Machine-learning estimates, not calculations

Crystal & Method & Remark & Work of separation [J/m²] \\
\hline
Rh(001) on PbO(001) (litharge structure) & ML-estimated r²SCAN+rVV10 & this method failed a lab check: a work of adhesion's change between two substrates & 1.42 \\
interface between Tl(0001) and TaN-ended Ta₂N(10−11) & ML-estimated r²SCAN+rVV10 & this method has passed no lab check, and failed one on pairs that react & 1.43 \\
interface between Pb(111) and Si₂N₂O(110) & ML-estimated r²SCAN+rVV10 & this method failed its lab check & 0.86 \\
Nb₂AlC(0001)/BaCu₂O₂(100) & ML-estimated r²SCAN+rVV10 & this method failed a lab check: work of separation & 2.06 \\
IrO₂(110)/Ru(10-10) & ML-estimated r²SCAN+rVV10 & - & 3.13 \\
MnTe(10-10)/Zn₂V₂O₇(111) & ML-estimated r²SCAN+rVV10 & - & 0.92 \\
FeCo(110)/SrGa₄(112) & ML-estimated r²SCAN+rVV10 & - & 2.67 \\
CuBS₂(101)/TaON(100) & ML-estimated r²SCAN+rVV10 & - & 0.75 \\
Mg(0001) on NbO(110) (niobium monoxide structure) & ML-estimated r²SCAN+rVV10 & this method has passed no lab check, and failed one on pairs that react & 1.99 \\
Ba₃Nb₂O₈(0001)/AlN(0001)A & ML-estimated r²SCAN+rVV10 & - & 2.47 \\
P4/mbm Hf3Si2(110) on Pnma SrV2O6(001) & ML-estimated r²SCAN+rVV10 & this method failed a lab check: work of separation & 3.34 \\
Ta₃AlC₂(0001)/CoPt(100) & ML-estimated r²SCAN+rVV10 & - & 5.81 \\
Pm-3m ZrIr3(100) on P63/mmc GaSe(0001) & ML-estimated r²SCAN+rVV10 & this method failed a lab check: work of separation & 1.21 \\
Mg(10-10)/AlN(0001)A & ML-estimated r²SCAN+rVV10 & this method failed a lab check: work of separation & 2.86 \\
Ba₃SnO(110)/CrB₄(100) & ML-estimated r²SCAN+rVV10 & - & 1.8 \\
PtSb(10-10)/TiO₂(100) (P4₂/mnm) & ML-estimated r²SCAN+rVV10 & this method failed a lab check: work of separation & 0.33 \\